{"compound": "ThZr3Tl8Pb4Se16", "space_group": "No. 43", "method": "ML-r²SCAN+rVV10", "E_f [eV per atom]": -0.95}